Properties predicted by machine learning for real and hypothetical materials:

With ML-r²SCAN, we obtain for a (110)-oriented surface of Li2MoO4 (lithium molybdenum oxide) in P4122, #91 an ionization energy of 6.94 eV.
Calculations on SrB2O3(OH)2 in P31m, #157 with ML-HSE06 yield an electronic permittivity of 2.71.
With ML-r²SCAN, we obtain for non-crystalline indium zirconium germanium oxide (In0.53Zr0.26Ge0.21O1.735) (remark: a learned potential made the glass) a static dielectric constant of 16.1.
With ML-r2SCAN+rVV10, we obtain for cobalt aluminide (110)/4H-structured silicon carbide (11−20) (remark: this method failed a lab check) a work of separation of 3.00 J/m².
With ML-r2SCAN+U, we obtain for a (031)-oriented surface of CeZr2F11 (cerium zirconium fluoride) in Ibam, #72 (from the bulk band edges) an ionization energy of 6.26 eV.
With ML-HSE06, we obtain for Pt2TiPd4P4 in Pm a predicted band gap of 0.00 eV.
With ML-r²SCAN, we obtain for Ga2TiO5 (gallium titanium oxide) in P21, #4 a mean linear thermal expansion at 300 K of 6.6 ppm/K.
With ML-r2SCAN+rVV10 with HSE06 band edges, we obtain for fcc palladium(111) deposited on γ-Sr2GeSe4(100) (remark: this method failed a lab check) an electron barrier of 0.83 eV.
With ML-r²SCAN, we obtain for a (10-14)-oriented surface of BiZrN2 (bismuth zirconium nitride) in R-3m, #166 a surface energy of 0.52 J/m2.
Calculations on amorphous Hf68Ta19Si13 oxynitride with 10% N with ML-r2SCAN with HSE06's shift (remark: a learned potential made the glass; this method failed a lab check) yield a predicted Tauc gap of 4.29 eV.
With ML-r2SCAN+rVV10, we obtain for P63mc CdBr2(0001) [4H polytype] on Pnma GeS(100), fit 2 (remark: this method failed a lab check) a work of separation of 0.23 J/m².
With ML-r2SCAN+rVV10, we obtain for non-crystalline hafnium lanthanum aluminum oxide (Hf0.52La0.32Al0.16O1.76) (remark: a learned potential made the glass) a density of 7.50 g/cm³.